Calculated results with some random noise added

baddeleyite-type HfO2, vacancy on the Hf sublattice in the first coordination shell of the V_O defect by approximate HSE06 (remark: v_Hf–v_O(-4) may not be converged; v_Hf(-4) may not be converged) -> binding energy associated with v_Hf(-4) + v_O(0) → v_Hf–v_O(-4) 0.18 eV